Ir (111)/GaAs (110) interface | ML-r2SCAN+rVV10 with HSE06 band edges (remark: this method failed a lab check) | electron barrier 0.40 eV